Machine-learning estimates, not calculations

[ML-predicted HSE06] β-silicon nitride, Kᵢ–Ti_{Si} complex: complex binding energy (positive if bound) for neutral pair from neutral constituents = 2.87 eV